Estimated by a model fitted to DFT

Task: estimate the ML-r2SCAN+rVV10 result for I4/mmm In(101) on I4/mmm Rb2CaH4(001) (remark: this method failed a lab check: work of separation).
Answer: work of separation 0.45 J/m^2

Task: estimate the ML-r2SCAN+rVV10 result for a film of hexagonal Ti(0001) on cubic Ti$_2$C(111).
Answer: work of separation 4.9 J/m^2

Q: What does ML-r2SCAN+rVV10 give for a film of CsCl-type NdCd(111) on cubic TbHg(110)?
A: The work of separation is 2.24 J/m^2.

Q: What does ML-r2SCAN+rVV10 give for Pnma YScO3(110) on P63/mmc WS2(0001)?
A: The work of separation is 0.34 J/m^2.